Surrogate-model predictions

Td-TaIrTe$_4$ (001)/cubic Nb$_3$Ge (111) interface | ML-predicted r2SCAN+rVV10 | ideal work of separation: 1.8 J/m2
Fe (110) on a WSi$_2$ (001) (molybdenum disilicide structure) substrate | ML-predicted r2SCAN+rVV10 (remark: this method has passed no lab check, and failed one on pairs that react) | ideal work of separation: 4.3 J/m2
Sr (111) on a VC (001) (rock salt structure) substrate | ML-predicted r2SCAN+rVV10 (remark: this method has passed no lab check, and failed one on pairs that react) | ideal work of separation: 1.7 J/m2
cubic Ni$_3$Ge (100)/monoclinic LuNbO$_4$ (110) interface | ML-predicted r2SCAN+rVV10 (remark: this method failed a lab check: work of separation) | ideal work of separation: 1.6 J/m2